{"compound": "Sr5As3H", "space_group": "#193", "system": "(10-12) slab", "method": "ML-r²SCAN+rVV10", "predicted E_gap at the surface [eV]": 0.72}
{"compound": "Ho6ScSe8", "space_group": "C2", "method": "ML-DFT-r2SCAN", "imaginary part of the interband dielectric function at 3 eV": 1.40}
{"compound": "Y2IrAl", "space_group": "#11", "method": "ML-DFT-r2SCAN", "imaginary part of the interband dielectric function at 0.5 eV": 75}
{"compound": "AgSn4Pb3SF19", "space_group": "#2", "method": "ML-DFT-r2SCAN", "effective electron mass in the c direction [m₀]": 2.58}
{"compound": "Gd2InS4Cl", "space_group": "#12", "method": "ML-r²SCAN+rVV10", "vibrational Helmholtz free energy at 298 K [meV atom⁻¹]": -21}
{"compound": "Zn2AlCr3S8", "space_group": "#166", "method": "ML-DFT-r2SCAN", "vibrational Helmholtz free energy at 50 K [meV atom⁻¹]": 47.2}
{"compound": "BaIrSb2", "space_group": "#63", "method": "ML-r²SCAN+rVV10", "imaginary part of the interband dielectric function at 2 eV": 12.7}
{"compound": "TiSnGeO6", "space_group": "P-31c", "method": "ML-DFT-r2SCAN", "vibrational Helmholtz free energy at 100 K [meV atom⁻¹]": 75.3}
{"compound": "MnPt2Ir9", "space_group": "#123", "method": "ML-DFT-r2SCAN", "RMS Fermi velocity [×10⁵ m/s]": 3.93}
{"compound": "ScCuCd4", "space_group": "#147", "method": "ML-DFT-r2SCAN", "Poisson's ratio": 0.342}
{"compound": "MnNi14Rh", "space_group": "P4/mmm", "method": "ML-DFT-r2SCAN", "cell volume per atom [Å³ per atom]": 11.0}
{"compound": "La4In4O11", "space_group": "#1", "method": "ML-DFT-r2SCAN", "ρ [g/cc]": 6.90}